| compound | symmetry | theory | result |
|---|---|---|---|
| BaLu4ON4 | I4/m | ML-r2SCAN + spin-orbit coupling | conduction-band spin-splitting constant α 0.000 eV Å |
| La₁₄ZnIn | #123 | ML-r2SCAN | ε2^inter(2 eV) 21 |
| Y₃Cu₂Sn₃ | #189 | ML-r2SCAN | ε2^inter(0.75 eV) 37 |
| CuAu₃Si | #11 | ML-r2SCAN | reflectance (λ = 550 nm) 62 % |
| SrCuV₂O₇ | #14 | ML-r2SCAN and HSE06 | RI 2.0 |
| trigonal lanthanum oxide (0001)/cubic silver bromide (100) stack | - | ML-r2SCAN+rVV10 with HSE06 band edges | CBM of La₂O₃ relative to AgBr 2.4 eV |
| CaBi₂O₄ | #12 | ML-r2SCAN+rVV10 | estimated smallest direct band-gap energy Eg,dir 2.4 eV |
| Rb₃Ca₂MgCl₉ | #164 | ML-r2SCAN+rVV10 | hole eff. mass (ab plane) 3.1 m_0 |
| Gd₂Mn₂CuRu₄Se₄ | #139 | ML-r2SCAN | Poisson's coefficient ν 0.29 |
| PtHf2O3 | R32 | ML-r2SCAN | E_coh 7.3 eV per atom |
| V₅SiO₁₂ | #10 | ML-r2SCAN+U | energy change from FM to the most stable non-FM ordering -1 meV per magnetic atom |
| Y₂ScBAl₃Ge₂ | #38 | ML-r2SCAN | bulk modulus B 95 GPa |